# Predictions of a model fitted to DFT for possibly hypothetical materials (not calculations)

SrSn2O5 (space group Pbam); ML-r²SCAN; incompressibility K: 125 GPa
Ta3O7F (space group Cmmm); ML-r²SCAN+SOC; CB spin-splitting coefficient α: 0.0000 eV Å